ML-optB86b-vdW predicts that Ta2NbS6 (201) in C2/m has a workfunction of 5.42 eV.

ML-r2SCAN gives Ca3Hf4TlCdSn2 (001) in Cm a workfunction of 2.88 eV.